Estimated by a model fitted to DFT

Calculations on I41md NbP(001) on P-6m2 TaN(10-10) with ML-predicted r²SCAN+rVV10 yield a work of separation of 3.73 J/m².
Calculations on α-Ge<sub>3</sub>N<sub>4</sub>(10-10) deposited on orthorhombic SrN<sub>6</sub>(011) with ML-predicted r²SCAN+rVV10 yield a work of separation of 0.92 J/m².
With ML-predicted r²SCAN+rVV10, we obtain for Fm-3m Co2MnSi(211) on R-3m MgAl2Se4(0001) (remark: this method failed a lab check: work of separation) a work of separation of 0.57 J/m².
Calculations on tetragonal MnGa(001) deposited on L12 VRh<sub>3</sub>(110) with ML-predicted r²SCAN+rVV10 yield a work of separation of 4.78 J/m².
Calculations on tetragonal Mo<sub>3</sub>B<sub>2</sub>(110) deposited on tetragonal FePt(101) with ML-predicted r²SCAN+rVV10 yield a work of separation of 4.81 J/m².
With ML-predicted r²SCAN+rVV10, we obtain for orthorhombic TiSi(001) deposited on orthorhombic BaNb<sub>2</sub>O<sub>6</sub>(010) (remark: this method failed a lab check: work of separation) a work of separation of 1.11 J/m².
Calculations on cubic Ba<sub>3</sub>SnO(100) deposited on fcc Al(111) with ML-predicted r²SCAN+rVV10 yield a work of separation of 1.35 J/m².
Calculations on hexagonal Ti<sub>2</sub>InN(0001) deposited on rhombohedral Al<sub>2</sub>O<sub>3</sub>(0001) with ML-predicted r²SCAN+rVV10 (remark: this method failed a lab check: work of separation) yield a work of separation of 1.67 J/m².